We take the ML-estimated elastic constant C44 of Yb2Ti2Te7 to be 11 GPa.
Re: ML-estimated elastic stiffness constant C44 of RbCu
It's 2.9 GPa.
Properties of LuSbIr
ML-estimated elastic constant C44: 66 GPa